ML estimates for real and hypothetical materials (not simulated directly):

crystal  space group  case  theory  remark  result
Ta5Pt2Au3In3Sn2  Imm2  -  ML-HSEsol  -  formation energy -0.3 eV/atom
Si0.71875Ge0.28125/Si0.09375Ge0.90625 on Si(001)  -  -  ML-HSE06 with spin–orbit coupling  this method failed a lab check  hole barrier from the first layer into the second -0.7 eV
crystalline AlNb/amorphous HfO2 stack, interfacial oxygen 7 nm⁻²  -  -  ML-r²SCAN  a learned potential made the glass; this method failed a lab check  effective work function 3.8 eV
melt-quenched amorphous Fe64Ni20Hf16 (at.%)  -  -  ML-r²SCAN  a learned potential made the glass  formation energy 0.0 eV/atom
amorphous Si63Co17P15La5 oxide  -  -  ML-r2SCAN+rVV10  a learned potential made the glass  density 2.8 g/cm³
PbS2  Fd-3m  (210) surface  ML-r²SCAN  -  surface energy 0.3 J/m2
Bi deposited on GaAs (001)  -  -  ML-r²SCAN  -  interface energy 0.6 J/m²
AuSn deposited on Si (001), with In segregation  -  -  ML-r2SCAN with HSE06 band edges  this method failed a lab check  electron barrier 0.6 eV
Pm-3m PrHg(111) on Cmc21 K2S3(010)  -  -  ML-r2SCAN+rVV10  this method failed a lab check  work of separation 2.2 J/m²
trigonal SrCa2Ta2Ru2O16(01-13) slab  P3m1  -  ML-r²SCAN  -  ionization potential 6.6 eV
rhombohedral Cu5Al3Br12  R-3c  -  ML-r2SCAN+rVV10  -  electron effective mass 0.4 m_e
Bi2O3 (−101) (bismite structure)–CuAu (101) interface  -  -  ML-r2SCAN+rVV10 with HSE06 band edges  -  electron barrier 1.7 eV
MoZr/amorphous ZrO2 stack, interfacial oxygen 7 nm⁻²  -  -  ML-r²SCAN  a learned potential made the glass; this method failed a lab check  effective work function 3.7 eV
tetragonal K2Y2Ti3O10  I4/mmm  -  ML-r²SCAN  -  hole mass 3 m_e
Ce2Mn3GaFe4O14  P21/c  -  ML-r2SCAN+U and HSE06  -  static dielectric constant 23
monoclinic lithium manganese silicate(11-1) slab  Pc  from the bulk band edges  ML-HSE06  -  ionization potential 5.8 eV
Y5ScAl4Pt3  I4/mmm  -  ML-r²SCAN  -  shear modulus 42 GPa
monoclinic MgMnScO4  C2/c  -  ML-HSE06  -  predicted band gap 3.1 eV
amorphous Y0.9Hf0.1O1.55–single-layer MoS2 interface  -  -  ML-r2SCAN with hybrid band edges  a learned potential made the glass; this method failed a lab check  electron barrier 3.4 eV
inverse Heusler Fe2CoTi  -  neutral missing iron atom, Fe-rich limit  ML-r²SCAN  -  formation energy 1.6 eV
β-(Al0.375Ga0.625)2O3–β-Al0.75In0.5Ga0.75O3 heterointerface (substrate: β-Al0.75In0.25GaO3(010))  -  -  an ML model of a dielectric-dependent hybrid with spin–orbit coupling  this method failed a lab check  electron barrier from the first layer into the second -0.8 eV
triclinic Ca2Cu8Si3O16(011) slab  P1  -  ML-r²SCAN  -  adsorption energy of H by r2SCAN -1.4 eV
triclinic C17H13BF2P2O  P-1  -  ML-r2SCAN+rVV10  -  predicted band gap 3.0 eV
Fm-3m MgO(100) on P63/mmc NiSb(10-10)  -  -  ML-r2SCAN+rVV10  this method failed a lab check  work of separation 0.4 J/m²